Approximate values from a learned model for possibly hypothetical materials.

At the ML-r2SCAN meta-GGA level, the (11-23) facet of Y8ThScGa6Ru4 in R3m, No. 160 shows an average surface stress (fxx + fyy)/2 (positive in tension) of 1.40 N/m.

According to ML-r2SCAN meta-GGA, Nb5CdC2Se2S in P-6m2, No. 187 has a ν of 0.270.

At the ML-r2SCAN meta-GGA level, Ce3Co3Mo2N21 in I4mm shows a volume-specific absorption cross-section σ_abs/V of a small sphere in H₂O (700–1350 nm) of 5.93 μm²/μm³.

At the ML-r2SCANh, of the electrons alone, at long wavelengths level, Li15Tc2I3O25 in I-42d, No. 122 shows a refractive index of 1.83.